Surrogate-model predictions

| formula | method | remark | work of separation [J/m²] |
|---|---|---|---|
| Fe4N(111) on CdTe(100) | ML-predicted r²SCAN+rVV10 | this method failed a lab check: work of separation | 1.76 |
| DyH2(111) on CoSn2(101) | ML-predicted r²SCAN+rVV10 | - | 1.54 |